Estimated by a model fitted to DFT

Q: What does ML-predicted r2SCAN+rVV10 give for the Ni<sub>2</sub>Si (100) [Pnma]/TiO<sub>2</sub> (101) [I4<sub>1</sub>/amd] interface (remark: this method failed a lab check: work of separation)?
A: The interfacial work of separation is 1.21 J/m².

Q: What does ML-predicted r2SCAN+rVV10 give for Fm-3m Cu(100) on Pm-3m RbAu(100) (remark: this method failed a lab check: work of separation)?
A: The interfacial work of separation is 1.47 J/m².

Q: What does ML-predicted r2SCAN+rVV10 give for the NiTe<sub>2</sub> (0001) [P-3m1]/FeSn (0001) [P6/mmm] interface?
A: The interfacial work of separation is 1.54 J/m².

Task: estimate the ML-predicted r2SCAN+rVV10 result for Fm-3m La(100) on P21/c NdSe2(100) (remark: this method failed a lab check: work of separation).
Answer: interfacial work of separation 1.82 J/m²

Task: estimate the ML-predicted r2SCAN+rVV10 result for Fm-3m TiC(100) on I-42d MgSiAs2(001) (remark: this method failed a lab check: work of separation).
Answer: interfacial work of separation 1.31 J/m²

Task: estimate the ML-predicted r2SCAN+rVV10 result for the TmMg (110) [Pm-3m]/AcH<sub>2</sub> (110) [Fm-3m] interface.
Answer: interfacial work of separation 1.56 J/m²

Task: estimate the ML-predicted r2SCAN+rVV10 result for the SrN<sub>6</sub> (011) [Fddd]/InGaAs<sub>2</sub> (112) [P-4m2] [zincblende (110)] interface.
Answer: interfacial work of separation 0.61 J/m²

Q: What does ML-predicted r2SCAN+rVV10 give for the Ba<sub>2</sub>NF (01-12) [R-3m]/Ca<sub>3</sub>SiO (110) [Pnma] interface?
A: The interfacial work of separation is 1.13 J/m².

Task: estimate the ML-predicted r2SCAN+rVV10 result for P6/mmm YCu5(10-10) on R-3c Ti2O3(01-12).
Answer: interfacial work of separation 1.99 J/m²

Task: estimate the ML-predicted r2SCAN+rVV10 result for R3m NiS(11-20) on F-43m CdS(100) (remark: this method failed a lab check: work of separation).
Answer: interfacial work of separation 0.49 J/m²

Q: What does ML-predicted r2SCAN+rVV10 give for the Er (0001) [P6<sub>3</sub>/mmc]/Nb<sub>3</sub>Te (111) [Pm-3n] interface?
A: The interfacial work of separation is 3.04 J/m².

Q: What does ML-predicted r2SCAN+rVV10 give for the Ta<sub>5</sub>Si<sub>3</sub> (110) [I4/mcm]/W<sub>2</sub>C (010) [Pbcn] interface?
A: The interfacial work of separation is 6.2 J/m².

Task: estimate the ML-predicted r2SCAN+rVV10 result for the Pd (100) [Fm-3m]/NbP (001) [I4<sub>1</sub>md] interface.
Answer: interfacial work of separation 4.73 J/m²

Task: estimate the ML-predicted r2SCAN+rVV10 result for the ThRh<sub>3</sub> (100) [Pm-3m]/ZnSnAs<sub>2</sub> (100) [I-42d] interface (remark: this method failed a lab check: work of separation).
Answer: interfacial work of separation 4.03 J/m²

Q: What does ML-predicted r2SCAN+rVV10 give for the ScGe (111) [Cmcm]/LaSe (100) [Fm-3m] interface?
A: The interfacial work of separation is 1.31 J/m².

Task: estimate the ML-predicted r2SCAN+rVV10 result for P21/c SrNb2O6(011) on I4/mcm RbN3(100).
Answer: interfacial work of separation 0.65 J/m²